Estimates for ideal, clean interfaces

Task: estimate the ML-r²SCAN+rVV10 result for orthorhombic Ca2Ge (001) with a hexagonal FeSn (20-21) overlayer (remark: this method failed a lab check: work of separation).
Answer: interface separation energy 1.4 J m⁻²

Task: estimate the ML-r²SCAN+rVV10 result for kesterite-type Cu2ZnGeTe4 (001) with an orthorhombic PdGe (101) overlayer (remark: this method failed a lab check: work of separation).
Answer: interface separation energy 1.37 J m⁻²

Q: What does ML-r²SCAN+rVV10 give for cubic AlP (110) with a tetragonal CuInS2 (103) overlayer?
A: The interface separation energy is 1.15 J m⁻².

Task: estimate the ML-r²SCAN+rVV10 result for face-centered cubic Rh (100) with a hexagonal Zr5Ge3 (10-10) overlayer.
Answer: interface separation energy 5.13 J m⁻²

Q: What does ML-r²SCAN+rVV10 give for hexagonal MoTe2 (0001) with a trigonal BiPO4 (10-10) overlayer?
A: The interface separation energy is 0.18 J m⁻².

Q: What does ML-r²SCAN+rVV10 give for Pm-3n Nb3Sn(100) on Pca21 ZrO2(100) (remark: this method failed a lab check: work of separation)?
A: The interface separation energy is 2.43 J m⁻².

Task: estimate the ML-r²SCAN+rVV10 result for hexagonal WS2 (0001) with a tetragonal CuInS2 (101) overlayer.
Answer: interface separation energy 0.26 J m⁻²

Task: estimate the ML-r²SCAN+rVV10 result for monoclinic Gd3BiO3 (20-1) with a cubic Ge (111) overlayer.
Answer: interface separation energy 2 J m⁻²

Q: What does ML-r²SCAN+rVV10 give for trigonal MgBr2 (0001) with a hexagonal MgTe (10-10) overlayer?
A: The interface separation energy is 0.14 J m⁻².

Q: What does ML-r²SCAN+rVV10 give for cubic Cu3NbS4 (100) with a rhombohedral Ni3S2 (10-11) overlayer (remark: this method failed a lab check: work of separation)?
A: The interface separation energy is 1.18 J m⁻².

Q: What does ML-r²SCAN+rVV10 give for the Sr (001)/Mo2N (100) interface (remark: this method has passed no lab check, and failed one on pairs that react)?
A: The work of interfacial separation per unit area is 1.5 J m⁻².

Task: estimate the ML-r²SCAN+rVV10 result for trigonal CuScS2 (11-20) with a tetragonal SrGa4 (112) overlayer (remark: this method failed a lab check: work of separation).
Answer: interface separation energy 1.05 J m⁻²

Q: What does ML-r²SCAN+rVV10 give for Fm-3m ThGe(100) on Pnnm CuSe2(010)?
A: The interface separation energy is 1.77 J m⁻².

Q: What does ML-r²SCAN+rVV10 give for cubic Ni3Ge (110) with a cubic BaNbO3 (110) overlayer?
A: The interface separation energy is 1.9 J m⁻².

Q: What does ML-r²SCAN+rVV10 give for Fm-3m Rh(100) on Pm-3m SrHg(100)?
A: The interface separation energy is 3.04 J m⁻².

Q: What does ML-r²SCAN+rVV10 give for Hf(0001) on TaSi2(11−21) (C40 structure) (remark: this method has passed no lab check, and failed one on pairs that react)?
A: The work of interfacial separation per unit area is 4.46 J m⁻².